formula  symmetry  method  predicted band gap [eV]
UK₂O₂F₄  C2/m  ML-HSE06  5.02
Rb₂HfP₂O₈  P3̄  ML-HSE06  6.86
CsCaAcPH5  P-1  ML-HSE06  2.26
CdRb₃F₆  P2₁/c  ML-HSE06  0.43